Machine-learning estimates, not calculations

ML-predicted r²SCAN+rVV10 gives CdSnP2 (100) grown on cubic SrZrO3 (100) an interfacial work of separation of 0.6 J m-2.

ML-predicted r²SCAN+rVV10 gives FeNi (101) grown on Sm2O2Te (101) (remark: this method failed a lab check: work of separation) an interfacial work of separation of 1.52 J m-2.

ML-predicted r²SCAN+rVV10 gives Cu6Sn5 (100) grown on NbO (110) an interfacial work of separation of 1.98 J m-2.

ML-predicted r²SCAN+rVV10 gives CaS (100) grown on MgB9N (0001) an interfacial work of separation of 0.62 J m-2.

ML-predicted r²SCAN+rVV10 predicts that Sc (0001) deposited on SrHfO3 (001) (orthorhombic perovskite structure) (remark: this method failed a lab check: a work of adhesion's change between two substrates) has an interfacial work of separation of 2.17 J m-2.

ML-predicted r²SCAN+rVV10 predicts that I4/m Zr5Te4(110) on Fm-3m Co2FeAl(100) has an interfacial work of separation of 2.14 J m-2.

ML-predicted r²SCAN+rVV10 predicts that MnPd (001) grown on trigonal Pr2O3 (0001) (remark: this method failed a lab check: work of separation) has an interfacial work of separation of 1.65 J m-2.

ML-predicted r²SCAN+rVV10 predicts that Cu3Au(111) on Mg-ended KMgF3(001) (cubic perovskite structure) (remark: this method failed a lab check: a work of adhesion's change between two substrates) has an interfacial work of separation of 0.51 J m-2.

ML-predicted r²SCAN+rVV10 gives Pm-3m TiRe(111) on I4/mmm Ba4Sb2O(001) (remark: this method failed a lab check: work of separation) an interfacial work of separation of 1.7 J m-2.

ML-predicted r²SCAN+rVV10 gives P42/mnm TaO2(110) on I-42d CaGeN2(110) (remark: this method failed a lab check: work of separation) an interfacial work of separation of 1.26 J m-2.

ML-predicted r²SCAN+rVV10 gives Yb (100) grown on Ag3PO4 (100) (remark: this method failed a lab check: work of separation) an interfacial work of separation of 3.14 J m-2.

ML-predicted r²SCAN+rVV10 predicts that GaAsO4 (0001) grown on Rb2Se (111) has an interfacial work of separation of 1.18 J m-2.

ML-predicted r²SCAN+rVV10 predicts that Cu3Ge (100) grown on NiGe (001) has an interfacial work of separation of 2.3 J m-2.

ML-predicted r²SCAN+rVV10 predicts that SrHfO3 (010) grown on Ba2ZrO4 (001) has an interfacial work of separation of 2.8 J m-2.

ML-predicted r²SCAN+rVV10 gives Fm-3m MgO(100) on Cmce KO(010) an interfacial work of separation of 0.37 J m-2.

ML-predicted r²SCAN+rVV10 gives Ta (111) grown on Tm (10-11) an interfacial work of separation of 3.35 J m-2.

ML-predicted r²SCAN+rVV10 predicts that Pm-3m YMg(100) on I-43m Ca4Al6O13(100) (remark: this method failed a lab check: work of separation) has an interfacial work of separation of 1.61 J m-2.

ML-predicted r²SCAN+rVV10 gives P63/mmc ScAl3C3(0001) on Fm-3m Na2O(111) an interfacial work of separation of 2.19 J m-2.

ML-predicted r²SCAN+rVV10 gives LaRu2 (110) grown on Co2AlSi2 (11-20) an interfacial work of separation of 3.61 J m-2.

ML-predicted r²SCAN+rVV10 gives Ba3SnO (110) grown on InGaSb2 (100) [zincblende (110)] (remark: this method failed a lab check: work of separation) an interfacial work of separation of 1.08 J m-2.

ML-predicted r²SCAN+rVV10 predicts that YMg (100) grown on SiO2 (110) (I-42d) (remark: this method failed a lab check: work of separation) has an interfacial work of separation of 2.69 J m-2.

ML-predicted r²SCAN+rVV10 predicts that Pm-3m FeNi3(110) on P213 PtAl(100) has an interfacial work of separation of 3.37 J m-2.

ML-predicted r²SCAN+rVV10 predicts that SrP (10-10) grown on Ge (100) has an interfacial work of separation of 1.6 J m-2.

ML-predicted r²SCAN+rVV10 gives ZnAl2O4 (111) grown on AgScO2 (0001) an interfacial work of separation of 3.13 J m-2.

ML-predicted r²SCAN+rVV10 gives tetragonal PbTiO3 (100) grown on AgLaOS (102) an interfacial work of separation of 1.56 J m-2.

ML-predicted r²SCAN+rVV10 gives Ag(111) on YSi(111) (CrB structure) (remark: this method has passed no lab check, and failed one on pairs that react) an interfacial work of separation of 1.73 J m-2.

ML-predicted r²SCAN+rVV10 predicts that LaSn3 (111) grown on Ru (10-10) has an interfacial work of separation of 3.28 J m-2.

ML-predicted r²SCAN+rVV10 gives Fm-3m ErSb(100) on Cmcm CaTi2O4(010) an interfacial work of separation of 1.49 J m-2.

ML-predicted r²SCAN+rVV10 gives Fm-3m Fe3Si(110) on Pnma CsPbBr3(010) (remark: this method failed a lab check: work of separation) an interfacial work of separation of 0.92 J m-2.

ML-predicted r²SCAN+rVV10 gives WN (10-12) grown on AgScSe2 (10-12) (remark: this method failed a lab check: work of separation) an interfacial work of separation of 2.06 J m-2.

ML-predicted r²SCAN+rVV10 gives Rh (100) grown on YIr2 (111) an interfacial work of separation of 4.58 J m-2.

ML-predicted r²SCAN+rVV10 gives I41/amd Sn(100) on R-3 La4Ti3O12(01-12) (remark: this method failed a lab check: work of separation) an interfacial work of separation of 0.71 J m-2.